Surrogate-model predictions

[ML-estimated HSE06] SiC, Ca_i [+2], 3C: migration barrier = 2.29 eV
[ML-HSE06] monoclinic HfO2, complex of Be in place of one Hf atom and a Sr_Hf substitution (remark: shallow levels aren't counted): CBM-referenced depth of ε(-2/-4) = 3.28 eV
[ML-estimated HSE06] diamond cubic Si (Fd-3m), Ge_Si-V_Si pair: binding energy (positive if they attract) (Ge_Si(0) + v_Si(-2) → Ge_Si–v_Si(-2)) = 0.39 eV
[ML-estimated HSE06] monoclinic ZrO2, Co interstitial and the Nb_Zr substitutional defect on neighbouring sites: pair binding energy for a Fermi level at the host's own trapped hole's level = -0.33 eV
[estimated HSE06] α-Al2O3, substitutional Si on the Al site adjacent to one Be atom in place of a host Al atom (remark: shallow levels aren't counted): transition level above valence band (0/-2) = 7.36 eV
[surrogate HSE06] α-quartz SiO2, vacancy of Si next to interstitial Cu: binding energy in the neutral charge state = 6.6 eV
[ML-predicted HSE06] wurtzite ZnO (P63mc), O on Zn's site next to interstitial F: complex binding energy for total charge 0 = 1.94 eV
[ML-estimated HSE06] wurtzite GaN, Be_i-Na_i complex: binding energy (positive if they attract) (Fermi level at the valence band's top) = -0.75 eV